To the reader: each result here is what a machine-learned model estimates the named functional would give, not a calculation or measurement. Some random noise has been added.

With ML-estimated r2SCAN, the relaxed work of adhesion for an overlayer of Cr(110) on Fe2P-type Pd2Si(11-21) with H at 4.7 atoms per nm² at the buried interface (remark: not checked against measurements) is 3.0 J/m2.
With ML-estimated HSE06, the incremental interstitial binding energy for a vacancy with one B on neighbouring lattice sites in Si (Fd-3m) with interstitial Zn attached (remark: all defects neutral) is about 5.14 eV.
Modelling the Ta_Ga substitutional defect and Ni at a site normally held by Ga side by side in InGaAs2 (P-4m2) with ML-estimated HSE06, one finds that the neutral-pair binding energy (positive when the pair is more stable than its separate neutral parts) is about 0.9 eV.
The predicted segregation energy (best interface site versus semiconductor bulk, negative values favour pile-up) for substitutional Ga at the Si(111) face beneath a layer of YGe (CrB type) (remark: an idealized interface), using ML-estimated r2SCAN, is about -0.7 eV.
ML-estimated HSE06 predicts the pairwise binding energy for a pair of adjacent defects in TiO2 (P42/mnm) comprising a single H atom replacing O and the Cl_O substitutional defect (remark: all defects neutral) to be 1.9 eV.
When a complex of substitutional Mn on the Hf site and the Te_O substitutional defect at nearest-neighbour separation in HfZrO4 is treated with ML-estimated HSE06, the association energy (energy released on pairing, with all species neutral) is 3.4 eV.
The predicted interstitial detachment energy (cost of moving the added interstitial far from the cluster, all species neutral) for an interstitial Ti atom held at the dopant-decorated vacancy Zn2V in Ge, using ML-estimated HSE06, is 2.4 eV.
